Formula, Space group, System, Theory, Remark, Result
BaBi2O6 (barium bismuth oxide), "Fddd, #70", "neutral vacant Bi site, Bi-rich conditions", ML-r²SCAN+rVV10, -, formation energy 7.23 eV
"amorphous HfO2/NiLa interface, with 7 interfacial O atoms per nm²", -, -, ML-DFT-r2SCAN, a learned potential made the glass, unrelaxed work of separation 3.21 J/m²
CdAl4Sb2O12, I4/m, -, ML-DFT-r2SCAN, -, mean electron effective mass 0.38 electron masses
amorphous W68Mo29Pt3, -, -, ML-DFT-r2SCAN, a learned potential made the glass; the modulus is about 15% above a fully relaxed glass's, Young's modulus 212 GPa
PbNiOS, "P-1, #2", -, ML-DFT-r2SCAN, without LO-TO splitting, highest zone-center phonon frequency 556 cm⁻¹
amorphous Ge24Si15Te61, -, -, ML-r²SCAN+D3, a learned potential made the glass, formation energy 0.05 eV/atom
Sr0.5Ca0.5Zr0.75Hf0.25O3/Sr0.5Pb0.5Zr0.25Sn0.75O3 (substrate: Ba0.5Pb0.5TiO3(001)), -, -, an ML model of a dielectric-dependent hybrid+SOC, this method failed a lab check, hole barrier from the first layer into the second -0.98 eV
NaKSi2O5, "Aem2, #39", -, ML-DFT-r2SCAN, -, hole mass 7.5 m_e
intermetallic Y4MnGa12, "Im-3m, #229", -, ML-DFT-r2SCAN, -, plasma frequency 3.97 eV
a-SiO2/a-HfO2 interface with Ta–B oxide interlayer (cation ratio 75:25), -, -, ML-DFT-r2SCAN, a learned potential made the glass; this method failed a lab check; the HfO2 is largely crystalline, threshold shift -0.211 V
In2PoSe4, "C2/m, #12", -, ML-DFT-r2SCAN, -, electronic permittivity by r2SCAN 11.2
β-Al1.25In0.5Ga0.25O3/β-(AlxGa1−x)2O3 (x = 0.75) (substrate: β-Ga2O3(−201)), -, -, an ML model of a dielectric-dependent hybrid+SOC, this method failed a lab check, hole barrier from the first layer into the second 0.48 eV